Values estimated by a neural network (not simulated directly)

ML-r2SCAN+rVV10 run on fcc Cu(111) grown on orthorhombic CuTe(001) (remark: this method failed a lab check) finished: work of separation W_sep = 1.08 J/m²
ML-r2SCAN+rVV10 run on Pm-3m YbPd(110) on Fm-3m SrS(100) (remark: this method failed a lab check) finished: work of separation W_sep = 0.87 J/m²
ML-r2SCAN+rVV10 run on Im-3m Ra(111) on P2/c InNbO4(11-1) (remark: this method failed a lab check) finished: work of separation W_sep = 1.68 J/m²
ML-r2SCAN+rVV10 run on hexagonal YCu5(0001) grown on cubic InP(111)A, fit 2 (remark: this method failed a lab check) finished: work of separation W_sep = 2.19 J/m²
ML-r2SCAN+rVV10 run on tetragonal WO3(001) grown on tetragonal Bi2O2Te(112) (remark: this method failed a lab check) finished: work of separation W_sep = 0.53 J/m²
ML-r2SCAN+rVV10 run on hexagonal VP(10-10) grown on WC-type MoP(10-11) (remark: this method failed a lab check) finished: work of separation W_sep = 3.03 J/m²
ML-r2SCAN+rVV10 run on cubic YMg(100) grown on hexagonal MoC(11-20), fit 3 (remark: this method failed a lab check) finished: work of separation W_sep = 3.54 J/m²
ML-r2SCAN+rVV10 run on tetragonal LaOCl(001) grown on cubic ZrN(100) (remark: this method failed a lab check) finished: work of separation W_sep = 0.70 J/m²
ML-r2SCAN+rVV10 run on bcc Mo(111) grown on orthorhombic PtSi(011) (remark: this method failed a lab check) finished: work of separation W_sep = 3.96 J/m²
ML-r2SCAN+rVV10 run on Fm-3m Pb(100) on Pnnm FeAs2(010) (remark: this method failed a lab check) finished: work of separation W_sep = 1.05 J/m²
ML-r2SCAN+rVV10 run on rhombohedral RbLaSe2(10-11) grown on orthorhombic PbO(100) (remark: this method failed a lab check) finished: work of separation W_sep = 0.21 J/m²
ML-r2SCAN+rVV10 run on orthorhombic KCuO2(010) grown on trigonal HfS2(0001) (remark: this method failed a lab check) finished: work of separation W_sep = 0.29 J/m²